Estimated by a model fitted to DFT

With estimated r2SCAN+rVV10, we obtain for I-42d CuGaS2(110) on Pbcn Rh2S3(001) an ideal work of separation of 0.89 J m-2.

Calculations on R-3m YOF(0001) on Cccm SrGa2Te4(110) with estimated r2SCAN+rVV10 yield an ideal work of separation of 0.34 J m-2.

Calculations on Fm-3m ScSb(100) on Pa-3 PtP2(100) with estimated r2SCAN+rVV10 (remark: this method failed a lab check: work of separation) yield an ideal work of separation of 1.6 J m-2.

With estimated r2SCAN+rVV10, we obtain for the BN(110) (zinc blende structure)–Na(110) interface (remark: this method failed its lab check) an ideal work of separation of 1.15 J m-2.

Calculations on the LuMg(100)/Ba2Nb5O9(001) interface with estimated r2SCAN+rVV10 yield an ideal work of separation of 2.44 J m-2.

Calculations on the KYS2(10-14)/NaBr(110) interface with estimated r2SCAN+rVV10 yield an ideal work of separation of 0.43 J m-2.

With estimated r2SCAN+rVV10, we obtain for P63/mmc C(0001) on Cmcm SrSn(010) an ideal work of separation of 0.53 J m-2.

With estimated r2SCAN+rVV10, we obtain for the Mo3Si(110)/MgWO4(010) interface (remark: this method failed a lab check: work of separation) an ideal work of separation of 1.43 J m-2.

With estimated r2SCAN+rVV10, we obtain for the Tm(0001)/Pt2B(10-10) interface an ideal work of separation of 4.62 J m-2.

With estimated r2SCAN+rVV10, we obtain for the CrB4(100)/MgGeAs2(100) interface (remark: this method failed a lab check: work of separation) an ideal work of separation of 3.16 J m-2.

With estimated r2SCAN+rVV10, we obtain for the LiZn(110)/Mg2NF(001) interface (remark: this method failed a lab check: work of separation) an ideal work of separation of 0.97 J m-2.

Calculations on the Al(100)/La2TiO5(100) interface with estimated r2SCAN+rVV10 (remark: this method failed a lab check: work of separation) yield an ideal work of separation of 1.41 J m-2.

With estimated r2SCAN+rVV10, we obtain for the Ti2AlC(0001)/Nb2C(100) interface an ideal work of separation of 3.38 J m-2.

Calculations on the cubic GeTe(100)/Rb2HgO2(001) interface with estimated r2SCAN+rVV10 yield an ideal work of separation of 0.24 J m-2.

Calculations on the WN(10-12)/Na(110) interface with estimated r2SCAN+rVV10 yield an ideal work of separation of 1.53 J m-2.

Calculations on the Zn(0001)/LaCd(110) interface with estimated r2SCAN+rVV10 yield an ideal work of separation of 1.86 J m-2.